Properties predicted by machine learning for known or invented materials (not first-principles results):

[ML-HSE06 + spin-orbit coupling] InAs0.375P0.625/GaAs on InP(001) (remark: this method failed a lab check): valence band offset of InAs0.375P0.625 with respect to GaAs = -0.35 eV
[ML-HSE06 + spin-orbit coupling] Ge/ZnS1−xTex (x = 0.4375) heterojunction, (110) orientation, at the in-plane lattice constant of Ge (remark: this method failed a lab check): valence band offset of Ge with respect to ZnS0.5625Te0.4375 = 1.15 eV
[ML-HSE06 + spin-orbit coupling] Si/In0.4375Al0.125Ga0.4375P heterojunction, (110) orientation, at the in-plane lattice constant of GaAs (remark: this method failed a lab check): valence band offset of Si with respect to In0.4375Al0.125Ga0.4375P = 0.40 eV
[ML-HSE06 + spin-orbit coupling] InxGa1−xAs (x = 0.8125)/In0.375Ga0.625As0.6875Sb0.3125 heterojunction, (110) orientation, at the in-plane lattice constant of InAs (remark: this method failed a lab check): valence band offset of In0.8125Ga0.1875As with respect to In0.375Ga0.625As0.6875Sb0.3125 = -0.31 eV
[ML-HSE06 + spin-orbit coupling] In0.1875Al0.375Ga0.4375As/AlAs1−xSbx (x = 0.5625) heterojunction, (001) orientation, at the in-plane lattice constant of InP (remark: this method failed a lab check): valence band offset of In0.1875Al0.375Ga0.4375As with respect to AlAs0.4375Sb0.5625 = -0.14 eV
[ML-HSE06 + spin-orbit coupling] InxGa1−xAs (x = 0.0625)/HgxZn1−xS (x = 0.125) heterojunction, (001) orientation, at the in-plane lattice constant of GaAs (remark: this method failed a lab check): valence band offset of In0.0625Ga0.9375As with respect to Hg0.125Zn0.875S = 1.21 eV
[ML-HSE06 + spin-orbit coupling] GaAs0.3125P0.6875/Al0.75Ga0.25As on GaAs(001) (remark: this method failed a lab check): valence band offset of GaAs0.3125P0.6875 with respect to Al0.75Ga0.25As = 0.25 eV
[ML-HSE06 + spin-orbit coupling] AlAs1−xSbx (x = 0.1875)/Al0.6875Ga0.3125As0.75P0.25 heterojunction, (001) orientation, at the in-plane lattice constant of In0.375Al0.625As (remark: this method failed a lab check): valence band offset of AlAs0.8125Sb0.1875 with respect to Al0.6875Ga0.3125As0.75P0.25 = 0.05 eV
[ML-HSE06 + spin-orbit coupling] Si1−xGex (x = 0.78125)/Si1−xGex (x = 0.53125) heterojunction, (001) orientation, at the in-plane lattice constant of Si (remark: this method failed a lab check): valence band offset of Si0.21875Ge0.78125 with respect to Si0.46875Ge0.53125 = 0.27 eV
[ML-HSE06 + spin-orbit coupling] GaSb/CdSe heterojunction, (001) orientation, at the in-plane lattice constant of CdTe (remark: this method failed a lab check): valence band offset of GaSb with respect to CdSe = 1.27 eV
[ML-HSE06 + spin-orbit coupling] In0.9375Ga0.0625As/In0.6875Al0.3125P on InP(001) (remark: this method failed a lab check): valence band offset of In0.9375Ga0.0625As with respect to In0.6875Al0.3125P = 0.61 eV
[ML-HSE06 + spin-orbit coupling] Al0.0625Ga0.9375P0.1875Sb0.8125/In0.125Al0.875As0.125Sb0.875 heterojunction, (001) orientation, at the in-plane lattice constant of GaSb (remark: this method failed a lab check): valence band offset of Al0.0625Ga0.9375P0.1875Sb0.8125 with respect to In0.125Al0.875As0.125Sb0.875 = 0.36 eV
[ML-HSE06 + spin-orbit coupling] GaAs1−xPx (x = 0.25)/InxAl1−xP (x = 0.125) heterojunction, (001) orientation, at the in-plane lattice constant of In0.875Al0.125P (remark: this method failed a lab check): valence band offset of GaAs0.75P0.25 with respect to In0.125Al0.875P = 0.72 eV
[ML-HSE06 + spin-orbit coupling] InAs1−xSbx (x = 0.0625)/In0.5625Al0.4375As0.4375Sb0.5625 heterojunction, (001) orientation, at the in-plane lattice constant of InAs (remark: this method failed a lab check): valence band offset of InAs0.9375Sb0.0625 with respect to In0.5625Al0.4375As0.4375Sb0.5625 = -0.18 eV
[ML-HSE06 + spin-orbit coupling] CdS0.875Te0.125/Al0.6875Ga0.3125Sb on InP(001) (remark: this method failed a lab check): valence band offset of CdS0.875Te0.125 with respect to Al0.6875Ga0.3125Sb = -1.58 eV
[ML-HSE06 + spin-orbit coupling] In0.1875Al0.8125As0.5625P0.4375/In0.0625Al0.625Ga0.3125As heterojunction, (001) orientation, at the in-plane lattice constant of In0.5625Al0.4375P (remark: this method failed a lab check): valence band offset of In0.1875Al0.8125As0.5625P0.4375 with respect to In0.0625Al0.625Ga0.3125As = -0.28 eV
[ML-HSE06 + spin-orbit coupling] In0.125Al0.375Ga0.5As/In0.75Ga0.25As on InP(001) (remark: this method failed a lab check): valence band offset of In0.125Al0.375Ga0.5As with respect to In0.75Ga0.25As = -0.13 eV
[ML-HSE06 + spin-orbit coupling] In0.1875Ga0.8125As/Si0.875Ge0.125 on Ge(110) (remark: this method failed a lab check): valence band offset of In0.1875Ga0.8125As with respect to Si0.875Ge0.125 = 0.10 eV
[ML-HSE06 + spin-orbit coupling] ZnxCd1−xSe (x = 0.3125)/AlP heterojunction, (110) orientation, at the in-plane lattice constant of In0.375Ga0.625As (remark: this method failed a lab check): valence band offset of Zn0.3125Cd0.6875Se with respect to AlP = -0.11 eV
[ML-HSE06 + spin-orbit coupling] Al0.75Ga0.25As0.875P0.125/GaAs1−xSbx (x = 0.125) heterojunction, (001) orientation, at the in-plane lattice constant of GaAs (remark: this method failed a lab check): valence band offset of Al0.75Ga0.25As0.875P0.125 with respect to GaAs0.875Sb0.125 = -0.71 eV
[ML-HSE06 + spin-orbit coupling] Al0.625Ga0.375As0.8125P0.1875/AlxGa1−xAs (x = 0.6875) heterojunction, (001) orientation, at the in-plane lattice constant of Si0.03125Ge0.84375Sn0.125 (remark: this method failed a lab check): valence band offset of Al0.625Ga0.375As0.8125P0.1875 with respect to Al0.6875Ga0.3125As = 0.00 eV
[ML-HSE06 + spin-orbit coupling] In0.5Ga0.5As/Al0.9375Ga0.0625As0.75P0.25 on GaSb(110) (remark: this method failed a lab check): valence band offset of In0.5Ga0.5As with respect to Al0.9375Ga0.0625As0.75P0.25 = 0.34 eV
[ML-HSE06 + spin-orbit coupling] In0.625Al0.25Ga0.125As/In0.3125Al0.6875As0.8125P0.1875 heterojunction, (001) orientation, at the in-plane lattice constant of GaSb (remark: this method failed a lab check): valence band offset of In0.625Al0.25Ga0.125As with respect to In0.3125Al0.6875As0.8125P0.1875 = 0.11 eV
[ML-HSE06 + spin-orbit coupling] In0.4375Al0.5625As0.8125Sb0.1875/Zn0.5625Cd0.25Mg0.1875Se heterojunction, (001) orientation, at the in-plane lattice constant of InP (remark: this method failed a lab check): valence band offset of In0.4375Al0.5625As0.8125Sb0.1875 with respect to Zn0.5625Cd0.25Mg0.1875Se = 1.01 eV